Q: What does ML-r2SCAN+U and HSE06 give for WCdNdNaO<sub>6</sub> (P2<sub>1</sub>, monoclinic)?
A: The strongest infrared line's intensity is 1025 km/mol.

Task: estimate the ML-r2SCAN+U and HSE06 result for Fe<sub>3</sub>Ca<sub>3</sub>SbGe<sub>2</sub>O<sub>14</sub> (P321, trigonal).
Answer: strongest infrared line's intensity 2407 km/mol

Task: estimate the ML-r2SCAN result for Ac<sub>2</sub>SiO<sub>7</sub>C (P-1, triclinic).
Answer: strongest infrared line's intensity 1880 km/mol

Q: What does ML-r2SCAN+rVV10 and r2SCAN give for PdTl<sub>2</sub>Br<sub>4</sub> (P4/mmm, tetragonal)?
A: The strongest infrared line's intensity is 114 km/mol.

Task: estimate the ML-r2SCAN+U and HSE06 result for MnCoZnF<sub>6</sub> (P4<sub>2</sub>nm, tetragonal).
Answer: strongest infrared line's intensity 748 km/mol

Task: estimate the ML-r2SCAN result for C<sub>23</sub>H<sub>40</sub>N<sub>2</sub>O<sub>5</sub> (P1, triclinic).
Answer: strongest infrared line's intensity 1761 km/mol

Task: estimate the ML-r2SCAN result for Ca<sub>4</sub>NPO (I4mm, tetragonal).
Answer: strongest infrared line's intensity 1876 km/mol

Q: What does ML-r2SCAN+rVV10 and r2SCAN give for MgZrSe3 (Fddd)?
A: The strongest infrared line's intensity is 635 km/mol.

Task: estimate the ML-r2SCAN result for PtGa<sub>6</sub>La<sub>2</sub>Sr<sub>5</sub>O<sub>18</sub> (I4<sub>1</sub>md, tetragonal).
Answer: strongest infrared line's intensity 3284 km/mol

Task: estimate the ML-r2SCAN result for P2O5 (C2/m).
Answer: strongest infrared line's intensity 1746 km/mol

Task: estimate the ML-r2SCAN+rVV10 and r2SCAN result for Ni<sub>3</sub>Rb<sub>2</sub>Se<sub>4</sub> (Fmmm, orthorhombic).
Answer: strongest infrared line's intensity 72 km/mol

Task: estimate the ML-r2SCAN result for In<sub>2</sub>Mo<sub>3</sub>O<sub>9</sub> (Pnma, orthorhombic).
Answer: strongest infrared line's intensity 2242 km/mol

Task: estimate the ML-r2SCAN+rVV10 and r2SCAN result for Zr<sub>2</sub>Hf<sub>3</sub>N<sub>5</sub>F<sub>5</sub> (P2<sub>1</sub>/c, monoclinic).
Answer: strongest infrared line's intensity 4388 km/mol

Task: estimate the ML-r2SCAN+U and HSE06 result for TlF<sub>2</sub> (P3<sub>1</sub>12, trigonal).
Answer: strongest infrared line's intensity 185 km/mol

Task: estimate the ML-r2SCAN result for Sb<sub>2</sub>Te<sub>3</sub>O<sub>9</sub> (Pnma, orthorhombic).
Answer: strongest infrared line's intensity 1848 km/mol

Q: What does ML-r2SCAN+U and HSE06 give for MoTiMnO<sub>6</sub> (P-31c, trigonal)?
A: The strongest infrared line's intensity is 4874 km/mol.

Task: estimate the ML-r2SCAN+rVV10 and r2SCAN result for Ba<sub>2</sub>OSe (Pmn2<sub>1</sub>, orthorhombic).
Answer: strongest infrared line's intensity 486 km/mol

Task: estimate the ML-r2SCAN+U and HSE06 result for Na(VO)2(PO4)2 (Fdd2).
Answer: strongest infrared line's intensity 2700 km/mol

Task: estimate the ML-r2SCAN+rVV10 and r2SCAN result for ErYNa<sub>2</sub>Se<sub>4</sub> (R-3m, rhombohedral).
Answer: strongest infrared line's intensity 860 km/mol

Task: estimate the ML-r2SCAN+rVV10 and r2SCAN result for TlNaSe (Pnma, orthorhombic).
Answer: strongest infrared line's intensity 161 km/mol

Q: What does ML-r2SCAN and HSE06 give for Ca4RuO6 (R-3c)?
A: The strongest infrared line's intensity is 1953 km/mol.

Task: estimate the ML-r2SCAN result for CaMoO4 (P-1).
Answer: strongest infrared line's intensity 715 km/mol

Q: What does ML-r2SCAN give for Cr<sub>2</sub>ZnCaNa<sub>2</sub>SeO<sub>8</sub> (P1, triclinic)?
A: The strongest infrared line's intensity is 1241 km/mol.

Task: estimate the ML-r2SCAN result for Cs2TlGa3F12 (R-3m).
Answer: strongest infrared line's intensity 1013 km/mol

Task: estimate the ML-r2SCAN+U and HSE06 result for Ga<sub>2</sub>CuCaBa<sub>2</sub>F<sub>14</sub> (C2/c, monoclinic).
Answer: strongest infrared line's intensity 529 km/mol

Q: What does ML-r2SCAN give for Na3CaFe2(PO4)3 (Cmcm)?
A: The strongest infrared line's intensity is 2086 km/mol.

Task: estimate the ML-r2SCAN+rVV10 and r2SCAN result for Sn<sub>2</sub>Hg<sub>3</sub>Cs<sub>2</sub>Te<sub>8</sub> (P-1, triclinic).
Answer: strongest infrared line's intensity 258 km/mol

Task: estimate the ML-r2SCAN result for CdBa<sub>2</sub>N<sub>2</sub> (I4/mmm, tetragonal).
Answer: strongest infrared line's intensity 2613 km/mol

Q: What does ML-r2SCAN give for KBH<sub>4</sub> (P4<sub>2</sub>/nmc, tetragonal)?
A: The strongest infrared line's intensity is 792 km/mol.

Task: estimate the ML-r2SCAN+rVV10 and r2SCAN result for Zn<sub>2</sub>PCl<sub>2</sub> (C2/m, monoclinic).
Answer: strongest infrared line's intensity 148 km/mol

Task: estimate the ML-r2SCAN+rVV10 and r2SCAN result for CuReHgSe3Cl13 (Imm2).
Answer: strongest infrared line's intensity 505 km/mol

Task: estimate the ML-r2SCAN and HSE06 result for Ba3CuPtSe6 (C2/c).
Answer: strongest infrared line's intensity 262 km/mol